These calculated values have been blurred a little, so none is exact

{"compound": "monoclinic HfO2", "space_group": "P21/c", "system": "La_Hf-N_O pair", "method": "approximate HSE06", "remark": "La_Hf–N_O(+5) may not be converged; N_O(+5) may not be converged", "binding energy of the pair in charge state +5 [eV]": 1.17}
{"compound": "α-Al2O3", "system": "mobile interstitial Zn [+2]", "method": "approximate HSE06", "migration barrier (in all three dimensions) [eV]": 1.4}